Estimated by a model fitted to DFT

| formula | symmetry | case | method | remark | result |
|---|---|---|---|---|---|
| α-quartz SiO2 | - | Ag_Si substitution paired with C replacing a Si atom | ML-predicted HSE06 | - | binding energy (positive if they attract) (Ag_Si(0) + C_Si(0) → Ag_Si–C_Si(0)) 1.52 eV |
| 3C-silicon carbide | - | complex of vanadium in an interstitial position and an Au-for-Si substitution | surrogate HSE06 hybrid DFT | - | binding energy of the complex (positive if bound) for (Au(Si)-vanadium(i))′ formed from Au(Si)′′ + vanadium(i)^{•} 2.84 eV |
| m-HfO2 | - | substitutional B on the Hf sublattice next to In substituting for Hf | ML-predicted HSE06 | shallow levels aren't counted | energy of the +1/0 transition above the valence band top 0.63 eV |
| cubic Y2O3 | Ia-3 | nearest-neighbor pair of a Ni interstitial and Cl on the O site | surrogate HSE06 | - | stabilization energy of the pair in Cl_O(+1) + Ni_i(+3) → Cl_O–Ni_i(+4) -0.64 eV |
| wurtzite GaN | - | Ca on Ga's site next to interstitial Cu | ML-HSE06 | shallow levels aren't counted | +1/0 ionization level above the VBM 1.18 eV |
| monoclinic ZrO2 | P21/c | Sr replacing a Zr atom next to a vacant Zr site | ML-estimated HSE06 | shallow levels aren't counted | ε(-4/-6) − E_V 2.79 eV |
| α-quartz GeO2 | - | Y atom occupying a Ge site paired with a F_i interstitial | ML-estimated HSE06 | shallow levels aren't counted | depth of the -1/-2 level below the CBM 2.62 eV |
| ZnSe | F-43m | Mo_int carrying total charge +1, zinc-blende | ML-r2SCAN | - | migration barrier 0.89 eV |
| h-BN | P63/mmc | C on N's site next to interstitial K | ML-estimated HSE06 | - | binding energy with pair and constituents neutral 4.49 eV |
| anatase (TiO2) | - | Ca substituting for Ti paired with a Nb_Ti substitution | estimated HSE06 | - | E_B (neutral) 2.41 eV |
| wurtzite ZnO | - | N on O's site next to interstitial C | surrogate HSE06 | - | pair binding energy at total charge +2 1.71 eV |
| β-Si3N4 | - | substitutional Se on the N site in the first coordination shell of a vacant N site | ML-predicted HSE06 | - | binding energy with the Fermi level at mid-gap 1.51 eV |